ML estimates for possibly hypothetical materials (not calculations).

## hexagonal Nb3Se4 in #176
ML-r2SCAN results
shear modulus: 45.9 GPa

## Fe3TiO8 in R-3m
ML-r2SCAN results
shear modulus: 46.1 GPa

## monoclinic La10AsSn11 in #12
ML-r2SCAN results
shear modulus: 30.5 GPa

## GaI3Br6 in C2/c
ML-r2SCAN results
shear modulus: 3.60 GPa

## monoclinic NbAl11La6O28 in #5
ML-r2SCAN results
shear modulus: 55 GPa

## monoclinic NbLaGeO6 in #15
ML-PBEsol results
shear modulus: 52 GPa

## rhombohedral PdCsAgNd5 in #155
ML-PBEsol results
shear modulus: 10.8 GPa

## tetragonal PtCs4S in #123
ML-r2SCAN results
shear modulus: 5.6 GPa